Rough figures, taken from calculations and perturbed at random.

In the case of Ca on Hf's site next to Sc on Hf's site in monoclinic HfO2 (P21/c) (remark: the host may rearrange around Ca_Hf–Sc_Hf(-1)), the metastable double acceptor level (2-/-) below Ec from approximate HSE is 4.26 eV.
In the approximate HSE description of Ag on Cd's site next to Na on Cd's site in zinc-blende CdTe (F-43m), the metastable double acceptor level (2-/-) below Ec is about 0.79 eV.
The approximate HSE result for the metastable triple donor level (2+/3+) below Ec of the F_O–V_O center in ZrSiO4 (I4_1/amd) is 2.2 eV.
The approximate HSE result for the metastable donor level (0/+) below Ec of the point defect Y_Ca in cubic CaF2 is 0.90 eV.
According to approximate HSE, the metastable triple acceptor level (3-/2-) below Ec for the F_O–V_Ti center in rutile TiO2 (remark: sensitive to the host's soft mode; F_O–v_Ti can rearrange into a lower defect) equals about 3.3 eV.
For F on O's site next to Ge on Al's site in α-Al2O3 (R-3c) (remark: some electrons of F_O–Ge_Al(-3) may be the host's own), the metastable triple acceptor level (3-/2-) below Ec expected from approximate HSE is about 0.41 eV.
Approximate HSE predicts the metastable double acceptor level (2-/-) below Ec for the S_O–V_Si center in low quartz (SiO2) to be about 2.33 eV.
Checked the approximate HSE metastable triple donor level (2+/3+) below Ec for C on N's site next to interstitial H in wurtzite AlN (P63mc) and got about 5.5 eV.
For Ca on Al's site next to N on O's site in alpha-Al2O3 (R-3c) (remark: the host may rearrange around Ca_Al–N_O(+2)), the metastable triple donor level (2+/3+) below Ec expected from approximate HSE is about 7.63 eV.
For P on Si's site next to P on Si's site in HfSiO4 (I41/amd), the metastable double donor level (+/2+) below Ec at the approximate HSE level of theory is about 1.0 eV.
If you need the metastable transition level (3+/4+) below Ec for the point defect C_O in hexagonal La2O3 (P-3m1) (remark: the host may rearrange around C_O(+4)), approximate HSE gives 2.35 eV.
Within the approximate HSE approximation, the metastable triple donor level (2+/3+) below Ec for C on O's site next to C on O's site in monoclinic HfO2 (P21/c) (remark: a level of C_O–C_O may be missing) takes the value 5.42 eV.
As for the Si_Hf–Ta_Hf center in HfZrO4 (Pc, ordered arrangement of the alloy atoms) (remark: some electrons of Si_Hf–Ta_Hf(-2) may be the host's own), the metastable triple acceptor level (3-/2-) below Ec with approximate HSE comes out at about 0.52 eV.
The metastable transition level (4+/5+) below Ec for the Sn_Hf–N_i center in monoclinic HfO2 (remark: Sn_Hf–N_i(+5) may not be converged), according to approximate HSE, is 5.4 eV.
If you need the metastable donor level (0/+) below Ec for the S_O–Sn_Hf center in baddeleyite-type HfO2 (remark: a level of S_O–Sn_Hf may be missing), approximate HSE gives 4.79 eV.
Turning to C on O's site next to Mg on Al's site in alpha-Al2O3 (R-3c) (remark: C_O–Mg_Al(+5) may not be converged), the approximate HSE metastable transition level (4+/5+) below Ec amounts to about 6.66 eV.
We consider the C_O–H_i center in beta-Ga2O3 (C2/m), for which the approximate HSE metastable acceptor level (-/0) below Ec is 1.87 eV.
